Surrogate-model predictions

At the ML-estimated r2SCAN+rVV10 level, triclinic HfZrO$_{4}$(001) [baddeleyite (001)] deposited on tetragonal SnO(001) shows an ideal work of separation (W$_{sep}$) of 0.78 J/m².

At the ML-estimated r2SCAN+rVV10 level, tetragonal Ca$_{4}$Sb$_{2}$O(001) deposited on tetragonal BaHI(001) shows an ideal work of separation (W$_{sep}$) of 0.44 J/m².

According to ML-estimated r2SCAN+rVV10, hexagonal Ti(10$\bar{1}$1) deposited on tetragonal MgF$_{2}$(101) (remark: this method failed a lab check: work of separation) has an ideal work of separation (W$_{sep}$) of 1.2 J/m².

According to ML-estimated r2SCAN+rVV10, cubic NbIr$_{3}$(100) deposited on tetragonal Sr$_{4}$P$_{2}$O(001) (remark: this method failed a lab check: work of separation) has an ideal work of separation (W$_{sep}$) of 1.96 J/m².

According to ML-estimated r2SCAN+rVV10, cubic BaMoO$_{3}$(100) deposited on cubic ZnSe$_{2}$(100) (remark: this method failed a lab check: work of separation) has an ideal work of separation (W$_{sep}$) of 1.13 J/m².

According to ML-estimated r2SCAN+rVV10, tetragonal In(101) deposited on cubic ScF$_{3}$(110) (remark: this method failed a lab check: work of separation) has an ideal work of separation (W$_{sep}$) of 0.26 J/m².

At the ML-estimated r2SCAN+rVV10 level, Tl(0001) on Si3N4(10−10) (β-silicon nitride structure) (remark: this method failed its lab check) shows a separation work of 0.81 J/m².

According to ML-estimated r2SCAN+rVV10, Pm-3m CoAl(100) on F-43m GaAs(100) (remark: this method failed a lab check: work of separation) has an ideal work of separation (W$_{sep}$) of 3.79 J/m².